A fitted model's guesses for possibly hypothetical materials (not calculations):

crystal	symmetry	method	remark	result
monolayer MoSSe (Se side down)/In(001) interface	-	ML-r²SCAN+rVV10	-	work per unit area to rigidly separate the interface 0.4 J m-2
Ba2Ge2YZr2	C2/m	ML-r2SCAN	-	modulus of rigidity 22 GPa
BaGeO3(001) on HfSe3(001)	-	ML-r²SCAN+rVV10	this method failed a lab check	work of separation (WoS) 0.3 J m-2
C12H18N4O6	P21	ML-r²SCAN+rVV10	-	valence-band hole effective mass 10 m0